At the ML-DFT (r2SCAN) level, CuCa9Sc2 [P4/mmm] shows an interband ε2 (1.25 eV) of 19.3.
At the ML-r²SCAN+rVV10 level, Y3Te4 [R-3m] shows an interband ε2 (1.25 eV) of 3.60.
According to ML-DFT (r2SCAN), CoY4S3 [Cmmm] has an interband ε2 (1.25 eV) of 12.8.
At the ML-DFT (r2SCAN) level, Ba6Rh2Au [P-31m] shows an interband ε2 (1.25 eV) of 15.3.
According to ML-DFT (r2SCAN), Mg2MnTa3N6 [C2/m] has an interband ε2 (1.25 eV) of 14.3.
At the ML-DFT (r2SCAN) level, Y2RhCu [P21/m] shows an interband ε2 (1.25 eV) of 24.4.
According to ML-DFT (r2SCAN), Ru4Cu3 [I4/mmm] has an interband ε2 (1.25 eV) of 63.
According to ML-r²SCAN+rVV10, W2Te2As [P-3m1] has an interband ε2 (1.25 eV) of 9.7.
According to ML-DFT (r2SCAN), Sb5Pd4As4 [P6/mmm] has an interband ε2 (1.25 eV) of 41.3.
According to ML-DFT (r2SCAN), SnAg12Ge2 [P-62m] has an interband ε2 (1.25 eV) of 35.7.
At the ML-DFT (r2SCAN) level, Al2AgMg3 [P4/mmm] shows an interband ε2 (1.25 eV) of 36.0.
According to ML-DFT (r2SCAN), GeAgAl6 [Cmmm] has an interband ε2 (1.25 eV) of 49.0.
At the ML-DFT (r2SCAN) level, PtIn2ZnZr6Hf [P-62m] shows an interband ε2 (1.25 eV) of 27.8.
At the ML-DFT (r2SCAN) level, GaZnCuIr [F-43m] shows an interband ε2 (1.25 eV) of 11.6.
At the ML-DFT (r2SCAN) level, SnGa3Mg2 [Cm] shows an interband ε2 (1.25 eV) of 49.8.
At the ML-DFT (r2SCAN) level, Hf5Zr9VC6N [P1] shows an interband ε2 (1.25 eV) of 24.5.